Machine-learning estimates, not calculations

| compound | method | remark | interface separation energy [J/m^2] |
|---|---|---|---|
| hexagonal AuSn(101̄1) grown on cubic Y₂Ti₂O₇(110) | surrogate r2SCAN+rVV10 | this method failed a lab check: work of separation | 0.7 |
| tetragonal Sr₃Ti₂O₇(001) grown on orthorhombic ThSe₂(100) | surrogate r2SCAN+rVV10 | - | 0.33 |